Read every value below as a machine-learned estimate of what the stated method would give, not as a calculation or measurement. Some random noise has been added.

For Re(0001) bonded to X1 oxyorthosilicate-type La2SiO5(-101) with H at 5.5 atoms per nm² in between (remark: not checked against measurements), the ML-predicted r2SCAN relaxed work of separation (cost per unit area of detaching the film, with the impurity on the more favourable face) is 0.8 J/m2.
Checked the ML-predicted HSE06 pair stabilization energy (energy saved by combining two neutral defects into a neutral complex) for the V_Ge defect directly beside an interstitial Pt atom in germanium and got about 3.5 eV.
Here the segregation energy for the H_i defect at the buried interface of V3Si-covered SiGe(001) (remark: an idealized interface) is given by ML-predicted r2SCAN as -1.57 eV.
In ML-predicted r2SCAN+rVV10, the relaxed separation work associated with Pt(001) on Li-ended LiAlO2(101) (γ-LiAlO2 structure) with 1.3e15 Cl atoms per square centimetre trapped beneath the film (remark: this method failed a lab check: a work of adhesion's change between two substrates) is 1.03 J/m².
When the Nb interstitial at the CoSi2/Ge(001) interface (remark: an idealized interface) is treated with ML-predicted r2SCAN, the interface segregation energy (lowest-energy interface site minus semiconductor bulk site) is about -3.8 eV.
The ML-predicted HSE06 functional places the interstitial-to-cluster binding energy for a single F interstitial added to a cluster of one In substituted next to a vacancy in Ge (remark: all defects neutral) at 1.7 eV.
What does ML-predicted HSE06 give for the pair stabilization energy (energy saved by combining two neutral defects into a neutral complex) of the centre in hafnon, HfSiO4 resulting from the capture of the H interstitial by the O vacancy? 3.63 eV.
For one S atom in place of a host Mo atom immediately neighbouring an extra Fe atom on the monolayer in monolayer MoTe2, we find the ML-predicted HSE06 neutral-pair binding energy (positive when the pair is more stable than its separate neutral parts) to be about 1.8 eV.
Q: What is the ML-predicted r2SCAN+rVV10 relaxed film-substrate work of separation for the Ni(111)/IrO2(110) (rutile structure) interface with 0.40 ML of S (remark: this method has passed no lab check, and failed one on pairs that react)? A: 1.5 J/m2.
In this work, the capture energy (drop in energy on adding one neutral interstitial to the neutral cluster) for a vacant site bordered by one Se in substitutional positions in Si with an extra Cr atom between lattice sites attached at the ML-predicted HSE06 level is 2.7 eV.
Entry for a layer of Pb(111) on a substrate of Si-ended caesium chloride-type RuSi(111) with 4.9e14 atoms/cm² of Cl sandwiched between them (remark: this method has passed no lab check, and failed one on pairs that react): ML-predicted r2SCAN+rVV10 relaxed adhesion energy (work per area to split the interface, minimized over which surface keeps the impurity) = about 0.7 J/m².
Based on ML-predicted r2SCAN+rVV10, the relaxed work of adhesion for Rh(001) deposited over O at 0.62 monolayer coverage on SiC(10-10) (4H structure) (remark: this method failed its lab check) is estimated at about 2.4 J/m².
